However they are worded, all statements below give machine-learned estimates of the named method's results, not calculations or measurements. Some random noise has been added.

Note on the complex formed when an extra platinum atom between lattice sites joins a complex of one vacancy and three Se on adjoining lattice sites in germanium (remark: all defects neutral): binding energy of the added interstitial with surrogate DFT-HSE06 is 1.78 eV.
This section concerns the complex formed by Li in an interstitial position and a substitutional Re atom in diamond-cubic Ge, whose E<sub>b</sub> (neutral defects, positive means attraction) in surrogate DFT-HSE06 is 1.23 eV.
Evaluating the complex binding energy for neutral defects (> 0 is attractive) for the zinc-titanium pair (Zn(Si)–Ti(i)) in Si-I with surrogate DFT-HSE06 gives about 2.1 eV.
For the interstitial trapping energy (energy before capture minus energy after, neutral charge states throughout) for one nickel atom in an interstitial position attached to a dopant-vacancy complex of composition C2V in Si, the surrogate DFT-HSE06 value is 3.1 eV.
We report the surrogate DFT-HSE06 binding energy (positive if they attract) (between neutral defects) for an interstitial scandium atom neighboring palladium on the silicon site (Sc_i–Pd_Si) in zinc-blende Si0.5Ge0.5 (an ordered alloy) as about 2.3 eV.
Density functional theory with surrogate DFT-HSE06 puts the binding energy (positive if they attract) (between neutral defects) for a substitutional Ag dopant next to a substitutional S dopant in diamond cubic Si at about 2.24 eV.
Surrogate DFT-HSE06 puts the pair binding energy (neutral pair from neutral constituents, positive means attraction) for As on Si's site next to Cr on Si's site in diamond cubic Si (Fd-3m) at 1.66 eV.
